Machine-learning estimates, not calculations

cubic GaAs, Mg(Ga)-Ti(Ga) complex by surrogate DFT-HSE06 => binding energy (positive if they attract) (Fermi level at mid-gap) 0.34 eV
hexagonal La₂O₃, Cl(O)-P(La) complex by estimated DFT-HSE06 (remark: shallow levels aren't counted) => transition level above valence band (+1/-1) 4.14 eV
m-HfO₂, Br(O)-N(O) complex by ML-predicted DFT-HSE06 (remark: shallow levels aren't counted) => transition level above valence band (+2/0) 1.83 eV
ZrO2 (P42/nmc), N migration by the vacancy mechanism, tetragonal, on O's site, paired with a vacancy of O, charge +3 by estimated DFT-r2SCAN => migration barrier 1.04 eV
β-Ga₂O₃ (C2/m, no. 12), C(O)-Clᵢ complex by ML-estimated DFT-HSE06 => binding energy (positive if they attract) (Fermi level at the conduction band's bottom) 0.51 eV
bixbyite In2O3 (Ia-3), Si on In's site next to Si on O's site by ML-DFT-HSE06 (remark: shallow levels aren't counted) => transition level above valence band (+3/+1) 2.05 eV
zinc-blende ZnS (F4̄3m, no. 216), F(S)-Ni(Zn) complex by ML-DFT-HSE06 => binding energy (positive if they attract) (between neutral defects) 1.73 eV
Sc2O3 (Ia-3), Zr migration by the interstitial mechanism, bixbyite, charge +4 by ML-predicted DFT-HSE06 => migration barrier 2.29 eV